Learned estimates of DFT results for possibly hypothetical materials (not simulated directly):

We ran ML-r2SCAN on Ti15B12PdRh2S13 (I-4) and found that its shear modulus μ is 96 GPa.
We ran ML-r2SCAN+rVV10 with HSE06 band edges on a nickel ditelluride (0001) (P-3m1)/lutetium tantalate (010) (P2/c) Schottky contact (remark: this method failed a lab check) and found that its n-SBH is 1.71 eV.
We ran ML-r2SCAN on Cr3Mn on zirconia (remark: a learned potential made the glass) and found that its unrelaxed work of separation is 3.24 J/m2.
We ran ML-HSE06 + SOC on Cd0.8125Hg0.1875Se/In0.4375Al0.125Ga0.4375As0.75Sb0.25 on GaAs(001) (remark: this method failed a lab check) and found that its barrier height for holes going from Hg0.1875Cd0.8125Se to In0.4375Al0.125Ga0.4375As0.75Sb0.25 is -0.87 eV.
When monolayer SnS on Zn(0001) is calculated with ML-r2SCAN+rVV10 with HSE06 band edges (remark: this method failed a lab check), the n-SBH is 0.89 eV.
When a dilute In solute in Ag (Fm-3m) is calculated with ML-r2SCAN, the solution energy relative to the elemental solute is -0.28 eV.
We ran ML-HSE06 on Ca2PoS5 (C2/c) and found that its predicted VBM–CBM gap is 1.74 eV.
We ran ML-r2SCAN+rVV10 on non-crystalline LaYOxNy (La:Y = 58:42, O:N = 70:30) (remark: a learned potential made the glass) and found that its Young's modulus (Y) is 78 GPa.
When H at an interstitial site in ordered BaZr0.5Ti0.5O3 (Fm-3m) is calculated with ML-r2SCAN with HSE06 band edges (remark: further charges may be stable), the (+/0) level relative to the valence band maximum is 3.70 eV.
We ran ML-r2SCAN and r2SCAN+rVV10 on MgGa4Hg2Te2P4Se (P-1) and found that its static ε_r is 13.8.
When the (20-21) surface of HfGa2 (P63/mmc) is calculated with ML-r2SCAN, the surface formation energy is 1.39 J/m2.
We ran ML-r2SCAN+rVV10 on TaTlOI4 (C2) and found that its predicted VBM–CBM gap is 0.85 eV.
We ran ML-r2SCAN+rVV10 on the zirconium silicon selenide/monolayer tin diselenide contact and found that its unrelaxed work of separation W_sep is 0.25 J/m2.
We ran ML-r2SCAN on AgAlGe2O6 (C2/c) and found that its electron band mass is 0.43 m0.
We ran ML-r2SCAN on ZrSnS (P4/nmm) (remark: without LO-TO splitting) and found that its highest optical phonon frequency at Γ is 297 cm-1.
We ran ML-r2SCAN on Fe3Ca on zirconia (remark: a learned potential made the glass; this method failed a lab check) and found that its effective workfunction Φ_eff is 3.55 eV.
When the Pd–Ge exchange defect in PdHfGe (Pmma) (charge: 0) is calculated with ML-r2SCAN, the swap energy ΔE_swap for two nearby atoms is 1.76 eV.
When a tantalum digermanide contact on β-Ga2O3(010) is calculated with ML-r2SCAN, the interface energy is 1.53 J/m2.
When P-site Ga in PbHgP14 (Pnma) (under the most favorable growth conditions for the defect) is calculated with ML-r2SCAN with HSE06 band edges (remark: further charges may be stable), the formation energy for E_F in the middle of the band gap is 1.22 eV.
When Ga2OsY2O7 (P2) is calculated with ML-r2SCAN, the ε_∞ is 5.06.
We ran ML-r2SCAN+rVV10 on strontium tungstate (101) (I41/a)/potassium magnesium fluoride (110) (Pm-3m) (remark: this method failed a lab check) and found that its W_sep is 0.70 J/m2.
When YLu0.25Ga0.75O3/Pb0.5Ba0.5TiO3 on YGa0.75Lu0.25O3(001) is calculated with an ML model of a dielectric-dependent hybrid + SOC (remark: this method failed a lab check), the barrier height for holes going from YGa0.75Lu0.25O3 to Ba0.5Pb0.5TiO3 is -1.02 eV.
We ran ML-HSE06 + SOC on AlP0.75As0.25/AlAs0.4375P0.5Sb0.0625 on GaAs(001) (remark: this method failed a lab check) and found that its barrier height for electrons going from AlAs0.25P0.75 to AlAs0.4375P0.5Sb0.0625 is 0.13 eV.
When a neutral Np vacancy in Cr2NpSi2 (Immm) (in the neptunium-rich limit) is calculated with ML-r2SCAN, the E_form is 3.35 eV.